Rough figures, taken from calculations and perturbed at random.

Within approximate PBE0, the (+1/0) level relative to the valence band maximum for Be vacancy in wurtzite BeO (P63mc) comes to about 0.76 eV.
The approximate HSE06 number for the migration barrier in all three dimensions of V_N-mediated As_N diffusion in BN (F4̄3m, zinc-blende, charge state +1) is about 7.32 eV.
Method: approximate HSE06; property: (+2/+1) level relative to the valence band maximum; structure: F incorporated on the C sublattice neighboring As incorporated on the Si sublattice in 4H-SiC; value: about 1.99 eV.
Entry for Si on Hf's site next to Ta on Hf's site in monoclinic HfO2 (P21/c): approximate HSE06 (+1/0) level relative to the valence band maximum = about 4.44 eV.
The E_bind of the vacancy-impurity complex (attractive if > 0) for V_Ru-mediated Ag_Ru diffusion in Ru (P6₃/mmc, hcp), according to approximate r²SCAN, is about 0.4 eV.
The short answer is that the approximate r2SCAN (VASP, cutoff ev: 450, mesh ang: 32) ΔE_seg per defect for the cobalt Σ11(113) boundary hosting hydrogen in interstitial void no. 1 is about -0.04 eV.
Turning to O incorporated on the N sublattice neighboring Al incorporated on the Si sublattice in beta-Si₃N₄ (P6₃/m) (remark: the host may rearrange around O_N(0)), the approximate HSE06 E_b (> 0 is attractive) for neutral defects amounts to about 4.65 eV.
Within the approximate r2SCAN (VASP, relaxed) approximation, the E_seg relative to the bulk for B for Si in plane 4 (site 1, with 4 Si as neighbours) at a contact of amorphous Ti0.50Si0.50 on Si, sample 14 takes the value -0.7 eV.
Density functional theory with approximate HSE06 (Ansatz, unrelaxed, k points: 2) puts the electron Schottky barrier shift Δφ_Bn for a-Ti₀.₆₂(Si,Ge)0.38/Si₀.₅Ge₀.₅ interface model 1 with B_Ge in plane 3 (site 3, first shell of 2 Ge and 2 Si) at 0.64 eV.
If you need the bulk-to-interface segregation energy ΔE_seg (GaAs bulk reference) for Al- or Ga-site Mg at the Al₀.₅Ga₀.₅As-on-GaAs(001) interface (1.56×10¹⁴ per cm²), approximate HSE06 gives about 0.04 eV.
Question: For Mg incorporated on the Zr sublattice neighboring La incorporated on the Zr sublattice in monoclinic ZrO₂, what is the E_b (> 0 is attractive) for E_F at the CBM in approximate HSE06? Answer: about -0.09 eV.
For Ga on Hf's site next to Ti on Hf's site in HfZrO4 (Pc, an ordered alloy) (remark: the host may rearrange around Ga_Hf–Ti_Hf(+2); the host may rearrange around Ga_Hf(+1); the host may rearrange around Ti_Hf(+2)), the approximate HSE06 E_b (> 0 is attractive) for Fermi level at the host's own trapped hole's level is about 0.10 eV.
Entry for Rh₂Sb on a GaN(0001̄) substrate (remark: this method failed its lab check): approximate r2SCAN with HSE06 band edges n-type Schottky barrier height = 0.4 eV.
If approximate HSE06 (Ansatz, unrelaxed) is used for phosphorus substituted for silicon at site 1 (next to 1 Ge and 3 Si) in atomic plane 3 of wide sample 10 of an amorphous Ti₀.₅₀(Si,Ge)0.50 contact on Si₀.₅Ge₀.₅, the resulting electron Schottky barrier shift Δφ_Bn is -0.33 eV.
In approximate r2SCAN+rVV10, the ideal work of separation (W_sep) associated with P-6m2 WC(10-10) on Amm2 BaTiO3(100) (remark: this method failed a lab check: work of separation) is about 1.69 J/m^2.
The energy of the highest saddle point for an impurity jump that approximate r²SCAN assigns to V_O-mediated N_O diffusion in Sc₂O₃ (Ia3̄, bixbyite, charge state +1) is 1.54 eV.
